Machine-learning estimates, not calculations

{"compound": "TiAl₃ (101) deposited on Mn₂Au (001)", "method": "surrogate r²SCAN+rVV10", "work of separation [J/m²]": 3.3}
{"compound": "Nb₅Se₄ (110) deposited on V₂GaC (0001)", "method": "surrogate r²SCAN+rVV10", "work of separation [J/m²]": 2.77}
{"compound": "Fd-3m MgCu2(110) on P63mc CdSe(11-20)", "method": "surrogate r²SCAN+rVV10", "remark": "this method failed a lab check: work of separation", "work of separation [J/m²]": 1.38}
{"compound": "Be (0001) deposited on PaOBr₃ (10-1)", "method": "surrogate r²SCAN+rVV10", "remark": "this method failed a lab check: work of separation", "work of separation [J/m²]": 0.18}
{"compound": "Co (0001) on top of C49-type TiSi₂ (010)", "method": "surrogate r²SCAN+rVV10", "remark": "this method has passed no lab check, and failed one on pairs that react", "work of separation [J/m²]": 4.05}
{"compound": "Fd-3m YNi2(110) on P63/m Ti3Se4(10-10)", "method": "surrogate r²SCAN+rVV10", "work of separation [J/m²]": 2.08}
{"compound": "Pt (111) on top of WC-ended W₂C (110)", "method": "surrogate r²SCAN+rVV10", "remark": "this method has passed no lab check, and failed one on pairs that react", "work of separation [J/m²]": 4.62}
{"compound": "LaPd₃ (110) deposited on hexagonal CdS (11-20)", "method": "surrogate r²SCAN+rVV10", "remark": "this method failed a lab check: work of separation", "work of separation [J/m²]": 1.55}